Machine-learning estimates, not calculations

Task: estimate the ML-HSE06 result for the first-neighbour pair formed by Hf occupying one Ti site and the Hf-on-Ti substitution in tetragonal SrTiO3.
Answer: E_B (neutral) -0.14 eV

Task: estimate the ML-estimated HSE06 result for Si on the Hf sublattice immediately neighbouring Cu at a site normally held by Hf in monoclinic HfO2 [P21/c].
Answer: binding energy of the -4 complex 0.35 eV